crystal & symmetry & functional & r2SCAN gap with the coupling [eV] \\
\hline
Rh$_2$TaLaSb$_2$ & C2/m, no. 12 & ML-r2SCAN + SOC & 0.65 \\